Estimates, from a fitted model

RbBaIn$_6$B$_5$O$_{18}$ exhibits an ML-estimated fundamental gap of 4.92 electronvolts.
Cs2NaAlH6 (Fm-3m) is described by an ML-estimated band-gap energy of 4.62 eV.
yeah Rb$_2$Cu$_2$HfS$_5$ has an ML-estimated band gap of 1.99 electronvolts
pretty sure the ML-estimated band gap of Ti0.96Te0.04S2 is 0.51 eV
Mn6.48Ag0.52BiO12 is associated with an ML-estimated bandgap of 1.6 eV.
We note that Ca$_{1.25}$Sr$_{3.75}$B$_3$O$_9$F has an ML-estimated band gap energy of 5.97 eV.
Subject: BiKOS ML-estimated energy gap
Hi, the value is 2.31 eV.